Surrogate-model predictions

Q: What does surrogate hybrid DFT (HSE06) give for the Be_i–Sr_Hf pair in polar orthorhombic HfO2 in Pca21, no. 29 (remark: shallow levels aren't counted)?
A: The transition level ε(0/-2) measured from the VBM is 4.66 eV.

Task: estimate the surrogate hybrid DFT (HSE06) result for the Hf_Al–Cd_Al pair in alpha-Al2O3 (remark: shallow levels aren't counted).
Answer: transition level ε(+2/+1) measured from the VBM 0.12 eV